According to ML-r2SCAN with HSE06 band edges, a Mg-on-Al substitution in kappa-alumina (remark: further charges may be stable) has a (0/−) thermodynamic transition level above the valence band edge of 1.8 eV. At the ML-r2SCAN+rVV10 with HSE06 band edges level, As on Se's site in AlSe (P63/mmc) (remark: further charges may be stable) shows a (0/−) thermodynamic transition level above the valence band edge of 0.4 eV. According to ML-hybrid DFT (HSE06), N on O's site in SiO2 (Pbcn) (remark: further charges may be stable) has a (0/−) thermodynamic transition level above the valence band edge of 3.1 eV. According to ML-hybrid DFT (HSE06), a Zn-on-In substitution in InCuGeSe₄ (I4̄, No. 82) (remark: further charges may be stable) has a (0/−) thermodynamic transition level above the valence band edge of 0.0 eV.